Surrogate-model predictions

When Zn on Zr's site next to a vacancy of Zr in monoclinic ZrO2 (P21/c) is calculated with ML-estimated HSE06, the pairing energy for Zn_Zr⁻² + Va_Zr⁻² -> (Zn_Zr-Va_Zr)⁻⁴ (positive means attraction) is 0.12 eV.
When Sc_Si–Sb_C in 4H-SiC (P63mc) is calculated with ML-estimated HSE06, the pairing energy for n-type limit, E_F = E_c (positive means attraction) is 0.64 eV.
When As on O's site next to interstitial Ni in bixbyite In2O3 (Ia-3) is calculated with estimated HSE06, the pairing energy for As_O⁻¹ + Ni_i⁺¹ -> (As_O-Ni_i)⁰ (positive means attraction) is 0.92 eV.
When migration of the C_O–Va_O pair in monoclinic HfO2 (P21/c) (2- charge state) is calculated with estimated r2SCAN, the migration barrier is 3.24 eV.
When B on Al's site next to Lu on Al's site in alpha-Al2O3 (R-3c) is calculated with surrogate HSE06, the pairing energy for B_Al⁺¹ + Lu_Al⁰ -> (B_Al-Lu_Al)⁺¹ (positive means attraction) is 0.6 eV.